Approximate values from a learned model for real and hypothetical materials (not first-principles results).

At the ML-r²SCAN+U level, rhombohedral Cl2ZrCrO6 (R3) shows a hole mass (in the ab plane) of 7.3 m_e.
At the ML-r²SCAN+rVV10 level, Cs2ThI4Br2 (I4/mmm) shows a hole mass (in the ab plane) of 1.25 m_e.
According to ML-r²SCAN+U, trigonal VKF6 (P-31c) has a hole mass (in the ab plane) of 23.6 m_e.
At the ML-r2SCAN level, rhombohedral LuScN2 (R-3m) shows a hole mass (in the ab plane) of 0.47 m_e.
At the ML-r²SCAN+U level, tetragonal CaMnMo2O8 (I-4m2) shows a hole mass (in the ab plane) of 6.1 m_e.
At the ML-r2SCAN level, tetragonal Ti2(CN2)N2 (I4/mmm) shows a hole mass (in the ab plane) of 0.99 m_e.
At the ML-r2SCAN level, Na4Y3ScS8 (R-3m) shows a hole mass (in the ab plane) of 0.74 m_e.
According to ML-r2SCAN, tetragonal CaB2C2 (I4/mcm) has a hole mass (in the ab plane) of 0.48 m_e.
At the ML-r2SCAN level, PrYH6 (R-3m) shows a hole mass (in the ab plane) of 0.194 m_e.
At the ML-r²SCAN+rVV10 level, tetragonal Tl2TeI4Cl2 (I4/mmm) shows a hole mass (in the ab plane) of 0.85 m_e.
At the ML-r2SCAN level, rhombohedral NaGe2O3 (R-3m) shows a hole mass (in the ab plane) of 1.69 m_e.
According to ML-r2SCAN, tetragonal Pr9Y3Mg2Ti13O46 (I-4) has a hole mass (in the ab plane) of 5.0 m_e.
According to ML-r²SCAN+rVV10, tetragonal InSi7Te14P2Pb8 (P4/mmm) has a hole mass (in the ab plane) of 0.45 m_e.
At the ML-r2SCAN level, rhombohedral Ni4MnO5 (R-3m) shows a hole mass (in the ab plane) of 2.50 m_e.
At the ML-r²SCAN+rVV10 level, rhombohedral LaScSe3 (R3c) shows a hole mass (in the ab plane) of 0.68 m_e.
According to ML-r²SCAN+rVV10, rhombohedral Sr3FeUSe6 (R-3c) has a hole mass (in the ab plane) of 11.4 m_e.